Estimates, from a fitted model

Students should remember that IrSn1.4Se0.6 has an ML-estimated thermal conductivity of 1.0 W/(m K).
Students should remember that BaHfSe3 has an ML-estimated thermal conductivity of 1.6 W/(m K).